Machine-learning estimates, not calculations

Calculations on an interstitial Ni atom paired with a substitutional Fe impurity at the Hf site in monoclinic HfO₂ with ML-predicted HSE yield a pair binding energy for Fe_Hf× + Niᵢ•• ⇌ (Fe_Hf–Niᵢ)•• (> 0 is attractive) of 1.26 eV.